formula	symmetry	system	method	remark	result
Na₂HgSnSe₂S₂	P2₁/c	vacancy on the Hg sublattice, in the growth that favours it most	ML-r2SCAN with HSE06 band edges	further charges may be stable	formation energy with Fermi level in mid gap 1.36 eV
SrCO₃	P6₃/mmc	interstitial F atom	an ML model of the study of a defect (r2SCAN, against HSE06's band edges)	further charges may be stable	defect's formation energy in mid-gap, under the growth that favours it 0.67 eV
Sr3CdIrO6	R-3c	Cd vacancy, in the growth that favours it most	ML-r2SCAN with HSE06 band edges	further charges may be stable	formation energy with Fermi level in mid gap 0.57 eV
K₂LiSbS₄	Pnn2	Li on the K site, in the growth that favours it most	ML-r2SCAN+rVV10 with HSE06 band edges	further charges may be stable	formation energy with Fermi level in mid gap 0.43 eV
K3InAs2	C2/c	In on As's site, in the growth that favours it most	ML-r2SCAN+rVV10 with HSE06 band edges	further charges may be stable	formation energy with Fermi level in mid gap 1.33 eV
cesium rubidium titanium fluoride (CsRbTiF₆)	P312	interstitial F, in the growth that favours it most	ML-r2SCAN with HSE06 band edges	further charges may be stable	formation energy with Fermi level in mid gap 0.55 eV
silver tungsten sulfide (Ag₂WS₄)	I4̄2m	interstitial W, in the growth that favours it most	ML-r2SCAN with HSE06 band edges	further charges may be stable	formation energy with Fermi level in mid gap 5.78 eV
KNaGdScS₄	P2₁/c	Gd on the S site, in the growth that favours it most	ML-r2SCAN+rVV10 with HSE06 band edges	further charges may be stable	formation energy with Fermi level in mid gap 2.07 eV
Cu₂ZnGeSe₂S₂	Pmn2₁	F-on-S substitution, in the growth that favours it most	ML-r2SCAN with HSE06 band edges	further charges may be stable	formation energy with Fermi level in mid gap 1.55 eV
ZrGeO₄	I4₁/a	Sb-on-Ge substitution, in the growth that favours it most	ML-r2SCAN with HSE06 band edges	further charges may be stable	formation energy with Fermi level in mid gap 0.43 eV
Ag₂HgSiSe₂S₂	Fmm2	vacancy on the Si sublattice, in the growth that favours it most	ML-r2SCAN with HSE06 band edges	further charges may be stable	formation energy with Fermi level in mid gap 2.00 eV
BaBi2O4	C2/m	interstitial Ba, in the growth that favours it most	ML-r2SCAN with HSE06 band edges	further charges may be stable	formation energy with Fermi level in mid gap 2.62 eV
Na9ScMo6O24	R-3	O vacancy, in the growth that favours it most	ML-r2SCAN with HSE06 band edges	further charges may be stable	formation energy with Fermi level in mid gap 0.68 eV
CuSc₂SbO₆	R3	Sb on the Cu site, in the growth that favours it most	ML-r2SCAN with HSE06 band edges	further charges may be stable	formation energy with Fermi level in mid gap 2.84 eV
Sr2V2O7	C2/m	Mo on V's site, in the growth that favours it most	ML-r2SCAN with HSE06 band edges	further charges may be stable	formation energy with Fermi level in mid gap -0.38 eV
lead titanium oxide (PbTiO₃)	P4mm	Cl-on-O substitution, in the growth that favours it most	ML-r2SCAN with HSE06 band edges	further charges may be stable	formation energy with Fermi level in mid gap 1.45 eV
SrMgP₃O₂N₅	P2₁/c	S-on-O substitution, in the growth that favours it most	ML-r2SCAN with HSE06 band edges	further charges may be stable	formation energy with Fermi level in mid gap 1.80 eV
scandium titanium indium oxide (Sc₃Ti₃InO₁₂)	C2/c	In on the Sc site	an ML model of the study of a defect (r2SCAN, against HSE06's band edges, with one trapped carrier's self-interaction removed)	further charges may be stable	defect's formation energy in mid-gap, under the growth that favours it 0.22 eV
ordered Hf₀.₇₅Zr₀.₂₅Se₂	I4̄2m	Cu-on-Hf substitution, in the growth that favours it most	ML-r2SCAN with HSE06 band edges	further charges may be stable	formation energy with Fermi level in mid gap 1.11 eV
InTh3N5	P4/ncc	Dy on In's site, in the growth that favours it most	ML-r2SCAN with HSE06 band edges	further charges may be stable	formation energy with Fermi level in mid gap 0.80 eV
platinum vanadium sulfide (Pt₃V₂S₈)	Pbam	Dy-on-Pt substitution	an ML model of the study of a defect (r2SCAN+rVV10, against HSE06's band edges, with one trapped carrier's self-interaction removed)	further charges may be stable	defect's formation energy in mid-gap, under the growth that favours it 1.88 eV
calcium copper sulfide (CaCu₂S₂)	I4₁/amd	interstitial Ca, in the growth that favours it most	ML-r2SCAN with HSE06 band edges	further charges may be stable	formation energy with Fermi level in mid gap 3.06 eV
LiCaP₃O₉	P1̄	Cl-on-O substitution, in the growth that favours it most	ML-r2SCAN with HSE06 band edges	further charges may be stable	formation energy with Fermi level in mid gap 1.75 eV
barium strontium arsenide (Ba₂Sr₃As₄)	P2₁/c	O-on-As substitution, in the growth that favours it most	ML-r2SCAN+rVV10 with HSE06 band edges	further charges may be stable	formation energy with Fermi level in mid gap 1.55 eV
strontium zirconium niobium oxide (Sr₃ZrNb₂O₁₀)	C2/c	interstitial H atom	an ML model of the study of a defect (r2SCAN, against HSE06's band edges)	further charges may be stable	defect's formation energy in mid-gap, under the growth that favours it -0.09 eV
tin oxide (SnO₂)	Pbcn	Al-on-Sn substitution, in the growth that favours it most	ML-r2SCAN with HSE06 band edges	further charges may be stable	formation energy with Fermi level in mid gap 1.95 eV
lead neptunium oxide (Pb₂NpO₅)	Immm	Tl-on-Pb substitution	an ML model of the study of a defect (r2SCAN, against HSE06's band edges, with one trapped carrier's self-interaction removed)	further charges may be stable	defect's formation energy in mid-gap, under the growth that favours it 0.21 eV
barium tantalum fluoride (BaTaF₇)	Pa3̄	interstitial F, in the growth that favours it most	ML-r2SCAN with HSE06 band edges	further charges may be stable	formation energy with Fermi level in mid gap 0.98 eV
Bi2MgSe4	P4122	interstitial H, in the growth that favours it most	ML-r2SCAN+rVV10 with HSE06 band edges	further charges may be stable	formation energy with Fermi level in mid gap 1.19 eV
AgCd2DySe4	I-42m	Ag on Cd's site, in the growth that favours it most	ML-r2SCAN with HSE06 band edges	further charges may be stable	formation energy with Fermi level in mid gap 0.34 eV
In3GaO6	R-3	interstitial Fe	an ML model of the study of a defect (r2SCAN, against HSE06's band edges)	further charges may be stable	defect's formation energy in mid-gap, under the growth that favours it -0.32 eV
quartz-type AlAsO₄	-	interstitial H atom, in the growth that favours it most	ML-r2SCAN with HSE06 band edges	further charges may be stable	formation energy with Fermi level in mid gap 1.05 eV